According to ML-r2SCAN with hybrid band edges, the Y0.9Ge0.1O1.55/SiGe insulator-semiconductor interface (remark: a learned potential made the glass; this method failed a lab check) has a conduction band offset (CBO, Y0.9Ge0.1O1.55 relative to SiGe) of 1.92 eV. According to ML-r2SCAN+rVV10, glassy Ge–Si–Se (22 at.% Ge, 53 at.% Si and 25 at.% Se) (remark: a learned potential made the glass) has a density ρ of 3.72 g/cm^3. According to ML-HSE06 hybrid DFT, Zr4Te5S (C2/m) has an estimated VBM–CBM gap of 0.00 eV. According to ML-r2SCAN+rVV10, Rb4Au2BiSb (Amm2) has an estimated VBM–CBM gap of 1.31 eV.